Machine-learning estimates for known or invented materials (not calculations):

C6H6SrN [P32] | ML-r²SCAN+rVV10 | electron effective mass: 3.1 mₑ
CsPbBaO₃F [P-6m2] | ML-r2SCAN meta-GGA | electron effective mass: 0.47 mₑ
ordered Ba₀.₂Ca₀.₈Te [I4/mmm] | ML-r²SCAN+rVV10 | electron effective mass: 0.40 mₑ
CuLaCaK₂F₁₂ [P6₃mc] | ML-r2SCAN meta-GGA | electron effective mass: 20.2 mₑ
Ba2TiGeH6F6 [P-1] | ML-r²SCAN+U+rVV10 | electron effective mass: 13.0 mₑ
NaTlSn2Br6 [R3] | ML-r²SCAN+rVV10 | electron effective mass: 1.07 mₑ
C₁₆H₁₅N₃S₂ [P-1] | ML-r²SCAN+rVV10 | electron effective mass: 5.7 mₑ
PbKBP₂O₈ [Cc] | ML-r2SCAN meta-GGA | electron effective mass: 1.59 mₑ